crystal & symmetry & functional & longitudinal elastic wave velocity (vl) [km/s] \\
\hline
tetragonal Fe3GaY4 & P4/mmm & ML-r²SCAN & 4.28 \\